Estimated by a model fitted to DFT

We ran ML-predicted HSE06 on a nearest-neighbor pair of interstitial Cl and N at a C site in 4H-SiC (space group P63mc) (remark: shallow levels aren't counted) and found that its +2/0 level, VBM-referenced is 1.69 eV.
We ran ML-predicted HSE06 on a nearest-neighbor pair of substitutional W on the Hf sublattice and Ti replacing a Hf atom in monoclinic HfO2 (remark: shallow levels aren't counted) and found that its energy of the +1/0 transition above the valence band top is 3.45 eV.